Estimates for ideal, clean interfaces

Pm-3n Nb3Ge(110) on R-3c Al2O3(01-12) by estimated r²SCAN+rVV10 (remark: this method failed a lab check: work of separation) -> interfacial work of separation 2.13 J/m²
hexagonal ScB2(10-11) on top of rhombohedral Ti5Al2C3(0001) by estimated r²SCAN+rVV10 -> interfacial work of separation 3.76 J/m²
AlB2-type YSi2(11-20) on top of orthorhombic K2PtS2(011) by estimated r²SCAN+rVV10 (remark: this method failed a lab check: work of separation) -> interfacial work of separation 0.42 J/m²
monoclinic Nb2Se(100) on top of cubic YZn(100) by estimated r²SCAN+rVV10 -> interfacial work of separation 2.28 J/m²
tetragonal Nb4N5(100) on top of tetragonal Ti5Se4(110) by estimated r²SCAN+rVV10 -> interfacial work of separation 1.69 J/m²
fcc Pd(110) on top of rock-salt ThP(100) by estimated r²SCAN+rVV10 -> interfacial work of separation 3.41 J/m²
TiSi2(010) (Fddd) on top of rhombohedral Sb(01-15) by estimated r²SCAN+rVV10 -> interfacial work of separation 1.49 J/m²
rhombohedral Ni3C(11-23) on top of tetragonal ZnF2(100) by estimated r²SCAN+rVV10 (remark: this method failed a lab check: work of separation) -> interfacial work of separation 0.82 J/m²
MAX-phase Ti2AlN(0001) on top of bcc Li(110) by estimated r²SCAN+rVV10 -> interfacial work of separation 2.21 J/m²
orthorhombic Ir2Si(100) on top of cubic Nb3Sn(110) by estimated r²SCAN+rVV10 -> interfacial work of separation 5.59 J/m²
Cd(0001) on SrO-ended SrTiO3(001) (cubic perovskite structure) by estimated r²SCAN+rVV10 (remark: this method failed a lab check: a work of adhesion's change between two substrates) -> interfacial work of separation 0.59 J/m²
Ce(111) on top of lithium niobate-type LiNbO3(11−20) by estimated r²SCAN+rVV10 (remark: this method failed a lab check: a work of adhesion's change between two substrates) -> interfacial work of separation 2.02 J/m²
TaN(10-11) (P-6m2) on top of perovskite GdScO3(100) by estimated r²SCAN+rVV10 (remark: this method failed a lab check: work of separation) -> interfacial work of separation 2.67 J/m²
tetragonal MnPd(001) on top of hexagonal Al5C3N(0001) by estimated r²SCAN+rVV10 (remark: this method failed a lab check: work of separation) -> interfacial work of separation 1.79 J/m²
Pnma ThSe2(101) on Fd-3m Ca2Nb2O7(110) by estimated r²SCAN+rVV10 -> interfacial work of separation 0.43 J/m²
trigonal TiS2(0001) on top of cubic SrS(100) by estimated r²SCAN+rVV10 -> interfacial work of separation 0.44 J/m²
orthorhombic V6Si5(010) on top of orthorhombic BaPd(010) by estimated r²SCAN+rVV10 -> interfacial work of separation 1.5 J/m²
cubic BP(110) on top of rhombohedral Bi2Te3(0001) by estimated r²SCAN+rVV10 -> interfacial work of separation 0.32 J/m²
body-centered tetragonal In(110) on top of A15 Nb3Au(110) by estimated r²SCAN+rVV10 -> interfacial work of separation 3.11 J/m²
cubic TbHg(110) on top of cubic SnF3(110) by estimated r²SCAN+rVV10 (remark: this method failed a lab check: work of separation) -> interfacial work of separation 2.79 J/m²
rhombohedral Bi4Se3(0001) on top of bcc V(100) by estimated r²SCAN+rVV10 -> interfacial work of separation 2.85 J/m²
monoclinic Ni3Sn4(100) on top of MAX-phase Ti2GaN(0001) by estimated r²SCAN+rVV10 -> interfacial work of separation 3.98 J/m²
Pm-3m CoAl(110) on Fm-3m Ba2MgWO6(100) by estimated r²SCAN+rVV10 (remark: this method failed a lab check: work of separation) -> interfacial work of separation 1.35 J/m²
Pm-3m SrMg(111) on Fm-3m Co2FeAl(110) by estimated r²SCAN+rVV10 -> interfacial work of separation 2.23 J/m²